Every entry in this file is a machine-learned estimate of what the listed functional would return, not a calculated or measured result. Some random noise has been added.

For the relaxed interfacial work of separation of a film of NiAl(110) on Ta-terminated CuAl2-type Ta2B(001) with 3.0 atoms of Cl per square nanometre at the interface (remark: this method has passed no lab check, and failed one on pairs that react), ML-estimated r²SCAN+rVV10 yields 1.4 J/m².
In this work, the work of separation (relaxed separated slabs minus the joined interface, per unit area, with the impurity on its preferred side) for the interface between K(110) and molybdenum disilicide-type WSi2(001) containing an amount of H equivalent to 1.33 ML (remark: not checked against measurements) at the ML-estimated r2SCAN meta-GGA level is about 0.8 J/m².
We report the ML-estimated r2SCAN meta-GGA interfacial work of separation (both surfaces relaxed, impurity retained by the one that binds it more strongly) for the Li(110)-on-Si3N4(0001) (α-silicon nitride type) interface carrying N at 12.5 atoms per nm² (remark: not checked against measurements) as 0.8 J/m².
Density functional theory with ML-estimated r2SCAN meta-GGA puts the segregation energy (minimum dopant energy over interface sites minus its energy within the semiconductor) for Mg on a host lattice site placed at the a-Si0.9Ge0.1O2-on-Si(100) interface (remark: an idealized interface; a learned potential made the glass) at about -2.2 eV.
With exchange and correlation described by ML-estimated r²SCAN+rVV10, the relaxed separation energy per unit area for Zn(0001) in contact with anti-CdI2-type Ta2C(01-12) across an interface containing B at a coverage of 1/3 ML (remark: this method has passed no lab check, and failed one on pairs that react) is about 2.3 J/m².
Here the binding energy of the complex for neutral defects (isolated defects minus complex) for a silicon vacancy defect neighboring a chromium-for-germanium substitution in zincblende Si₀.₅Ge₀.₅ (ordered arrangement of the alloy atoms) is given by ML-estimated HSE06 hybrid DFT as 2.2 eV.
The ML-estimated r2SCAN meta-GGA prediction for the segregation energy per dopant atom of the Si-on-Ge substitution at the Co (hcp)/Ge(110) interface (remark: an idealized interface) is -0.4 eV.
The ML-estimated r2SCAN meta-GGA prediction for the segregation energy (best interface site versus semiconductor bulk, negative values favour pile-up) of the W interstitial at the interface of Ge(110) with an overlayer of YSi (CrB type) (remark: an idealized interface) is -3.36 eV.
For an Au dopant on a B site adjacent to a B monovacancy in hexagonal BN, the ML-estimated HSE06 hybrid DFT pair binding energy for neutral defects (positive = bound) is 5.1 eV.
